Estimates for ideal, clean interfaces

{"formula": "I4/mcm Ni2B(110) on P42/mnm TaO2(110)", "xc": "ML-predicted r²SCAN+rVV10", "ideal work of separation [J/m²]": 2.29}
{"formula": "CuBr (110)/InP (100)", "xc": "ML-predicted r²SCAN+rVV10", "ideal work of separation [J/m²]": 1.06}
{"formula": "Ir3Ge7 (100)/ThTe (100)", "xc": "ML-predicted r²SCAN+rVV10", "ideal work of separation [J/m²]": 3.57}
{"formula": "Cmcm ZrGe2(010) on R-3m BaTiF6(10-10)", "xc": "ML-predicted r²SCAN+rVV10", "remark": "this method failed a lab check: work of separation", "ideal work of separation [J/m²]": 0.91}
{"formula": "Th (100)/RbBr (100)", "xc": "ML-predicted r²SCAN+rVV10", "remark": "this method failed a lab check: work of separation", "ideal work of separation [J/m²]": 0.41}
{"formula": "Ho (0001)/YB12 (110)", "xc": "ML-predicted r²SCAN+rVV10", "ideal work of separation [J/m²]": 4.36}
{"formula": "NbAu2 (10-11)/CoSn2 (101)", "xc": "ML-predicted r²SCAN+rVV10", "ideal work of separation [J/m²]": 2.21}
{"formula": "Cu (001)/Mg-terminated MgB2 (0001) stack", "xc": "ML-predicted r²SCAN+rVV10", "remark": "this method has passed no lab check, and failed one on pairs that react", "ideal work of separation [J/m²]": 2.87}